Estimated by a model fitted to DFT

We ran ML-r2SCAN+rVV10 on YIr₂(100)/Nb₃Sn(111) and found that its work of separation is 4.4 J/m². We ran ML-r2SCAN+rVV10 on TaAs₂(10-1)/AuSn(10-11) and found that its work of separation is 1.2 J/m².